Calculated results with some random noise added

Si-I, interstitial Fe beside an Al atom occupying a Si site
functional: approximate HSE06
neutral complex dissociation energy: 1.09 eV